Predictions of a model fitted to DFT (not first-principles results):

formula, space group, system, method, remark, result
R-3m B(01-12)/R-3m NaHoS2(0001) junction, -, -, ML-r2SCAN+rVV10 with HSE06 band edges, 4f levels left out, valence-band offset (B minus NaHoS2) 0.24 eV
In0.5625Al0.4375As0.9375P0.0625/AlAs on GaP0.3125Sb0.6875(001), -, -, ML-HSE06 + spin-orbit coupling, this method failed a lab check, valence-band offset (In0.5625Al0.4375As0.9375P0.0625 minus AlAs) 0.12 eV
YLaSe3O12, C2/c, interstitial O, ML-r2SCAN with HSE06 band edges, further charges may be stable, E(+/0) - E_VBM 2.11 eV
Ag2CdZn3Ga2S8, P1, "Fe on Ga's site, in the growth that favours it most", ML-r2SCAN with HSE06 band edges, further charges may be stable, energy of defect formation with the Fermi level at the gap centre 0.28 eV
A-type dysprosium(III) oxide, -, chlorine atom occupying an oxygen lattice site, ML-DD-RSH-CAM, further charges may be stable; 4f levels left out, E(+/0) - E_VBM 6.12 eV
BaEr2CoO5, P1, -, ML-r2SCAN+U, -, formation energy from the elements -3.21 eV per atom
YAlTeO6, P312, -, ML-r²SCAN, -, B_0 164 GPa
AcTeI, P2_12_12_1, -, ML-rev-vdW-DF2, -, formation energy from the elements -1.63 eV per atom
Ni(NH3)2C2O4, C2/m, fluorine atom occupying an oxygen lattice site, ML-r2SCAN+rVV10 with HSE06 band edges, further charges may be stable, E(0/-) - E_VBM 3.11 eV
Hf3BP2, Cmcm, -, ML-r²SCAN, -, electrical resistivity at 300 K 28.5 μΩ cm
"SbNi3 electrode on amorphous HfO2, interfacial oxygen 4.5 nm⁻²", -, -, ML-r²SCAN, a learned potential made the glass; this method failed a lab check, "effective gate work function φ_m,eff 5.07 eV"
film of P6_3/mmc Co(0001) on P-31m CaSb2O6(11-20), -, -, ML-r2SCAN+rVV10, this method failed a lab check, work per unit area to separate the interface into two free surfaces 2.19 J m-2
Fm-3m NbN(100) on top of P6_3mc GaN(11-20), -, -, ML-r2SCAN+rVV10 with HSE06 band edges, this method failed a lab check, electron injection barrier 0.93 eV
Ho3Ru2Cd, P4/mmm, "neutral vacant holmium site, Ho-rich conditions", ML-r²SCAN, -, defect formation enthalpy ΔH_f 3.35 eV
KNbO3–Ba0.5Sr0.5Sn0.25Ti0.75O3 heterointerface (substrate: SrTiO3(001)), -, -, an ML model of a dielectric-dependent hybrid + spin-orbit coupling, this method failed a lab check, conduction-band offset (Ba0.5Sr0.5Sn0.25Ti0.75O3 minus KNbO3) 0.74 eV
MnNb3SnAs3Se13, P-1, -, ML-r2SCAN+rVV10, -, predicted VBM–CBM gap 0.07 eV